Rough figures, taken from calculations and perturbed at random

Within approximate HSE06, Cd on Ga's site next to Sn on Ga's site in wurtzite GaN is found to have a CBM-referenced depth of ε(+1/0) of 3.19 eV.